Approximate values from a learned model for real and hypothetical materials.

According to an ML model of a dielectric-dependent hybrid+SOC, LaY₀.₅Al₀.₅O₃/Pb₀.₅Ba₀.₅TiO₃ on a (001) BaTiO₃ substrate (remark: this method failed a lab check) has a conduction band offset ΔE_c (positive if lower in LaAl₀.₅Y₀.₅O₃) of -3.2 eV. At the ML-r²SCAN with hybrid band edges level, an a-Pr₀.₆Ta₀.₄O₁.₉ gate dielectric on monolayer WS₂ (remark: a learned potential made the glass; this method failed a lab check; 4f levels left out) shows a conduction band offset ΔE_c (positive if lower in WS₂) of 2.6 eV. According to ML-HSE06+SOC, In₀.₈₁₂₅Ga₀.₁₈₇₅As₀.₈₁₂₅Sb₀.₁₈₇₅/Al₀.₆₂₅Ga₀.₃₇₅As₀.₁₂₅Sb₀.₈₇₅ on a (001) InAs substrate (remark: this method failed a lab check) has a conduction band offset ΔE_c (positive if lower in In₀.₈₁₂₅Ga₀.₁₈₇₅As₀.₈₁₂₅Sb₀.₁₈₇₅) of 1.3 eV. According to ML-r²SCAN+rVV10 with HSE06 band edges, Ni₃N(101̄1) on ZrSe₂(0001) (remark: this method failed a lab check) has an n-type barrier height of 0.2 eV. At the ML-r2SCAN level, a-Sn₀.₄₃Zn₀.₂₁In₀.₁₉Ga₀.₁₇O₁.₆₁ (remark: a learned potential made the glass) shows a static k value of 15. At the ML-DD-RSH-CAM level, S on Y's site in BaYAuS3 [P-1] (remark: further charges may be stable) shows a donor level (+/0) above E_v of 0.6 eV. At the ML-r2SCAN level, Ti₂InC MAX phase (remark: without LO-TO splitting) shows a top zone-centre optical mode of 630 cm-1. According to ML-r2SCAN, the (110) surface of ZnBe4(CN2)5 [I-4] has an ionisation energy of 6.5 eV. At the ML-r2SCAN level, In2ScN3 [Cmc21] shows an isotopically pure average lattice thermal conductivity at room temperature (r2SCAN, BTE) of 40 W/mK. At the ML-r²SCAN+rVV10 level, (NH₄)₂Cu(C₂O₄)₂ [P2₁/c] shows an estimated band-gap energy of 1.7 eV. According to ML-r2SCAN, the (011̄2) surface plane of PoTh₂Te₃ [P3̄m1] has an E_surf of 0.3 J/m^2. According to an ML model of a learned potential, a-As₈S₁₃Sb₁₃Se₆₆ has a density ρ of 4.3 g/cc. At the ML-r²SCAN+rVV10 level, CsRbNa₆ThTe₆ [C2] shows a bulk elastic modulus of 19 GPa. According to ML-r2SCAN, α-titanium silicon carbide has a modulus of elasticity in shear of 152 GPa. According to ML-r²SCAN, quasi-harmonic to first order, YRh(BO3)2 [R-3] has a r²SCAN orientation-averaged coefficient of linear thermal expansion at room temperature of 3 ×10⁻⁶ K⁻¹. At the ML-r2SCAN level, a-Fe₅₈P₂₀Si₂₂ (remark: a learned potential made the glass) shows a formation energy E_f of -0.1 eV/atom.